Estimated by a model fitted to DFT

Zr$_2$Si(001) on V$_3$S(110) / ML-r²SCAN+rVV10 / ideal work of separation (W$_{sep}$) 3.45 J/m²
Ama2 Sr2SnS4(100) on P63/mmc LaSeF(0001) / ML-r²SCAN+rVV10 / ideal work of separation (W$_{sep}$) 0.96 J/m²
MgAu(110) on Sc$_5$Ge$_3$(10$\bar{1}$0) / ML-r²SCAN+rVV10 / ideal work of separation (W$_{sep}$) 2.46 J/m²
monoclinic MoO$_2$(100) on CuGaSe$_2$(103) / ML-r²SCAN+rVV10 (remark: this method failed a lab check: work of separation) / ideal work of separation (W$_{sep}$) 0.98 J/m²
NdZn(110) on SiC(110) (F$\bar{4}$3m) / ML-r²SCAN+rVV10 (remark: this method failed a lab check: work of separation) / ideal work of separation (W$_{sep}$) 2.92 J/m²
YGa$_2$(10$\bar{1}$1) on MoN(10$\bar{1}$1) / ML-r²SCAN+rVV10 / ideal work of separation (W$_{sep}$) 3.11 J/m²
HgPo(100) on Ba$_2$PdF$_6$(100) / ML-r²SCAN+rVV10 (remark: this method failed a lab check: work of separation) / ideal work of separation (W$_{sep}$) 0.45 J/m²
P-3m1 Co2AlSi2(0001) on R-3m Sr2NBr(0001) / ML-r²SCAN+rVV10 (remark: this method failed a lab check: work of separation) / ideal work of separation (W$_{sep}$) 0.28 J/m²
cubic GaN(100) on FeBO$_3$(10$\bar{1}$4) / ML-r²SCAN+rVV10 / ideal work of separation (W$_{sep}$) 2.67 J/m²
Bi$_2$SiO$_5$(100) on AlInN$_2$(010) [wurtzite (10-10)] / ML-r²SCAN+rVV10 / ideal work of separation (W$_{sep}$) 1.71 J/m²
HoMg(100) on VIr$_3$(100) / ML-r²SCAN+rVV10 / ideal work of separation (W$_{sep}$) 4.65 J/m²
Ti$_2$N(111) on SrTe(100) / ML-r²SCAN+rVV10 (remark: this method failed a lab check: work of separation) / ideal work of separation (W$_{sep}$) 1.09 J/m²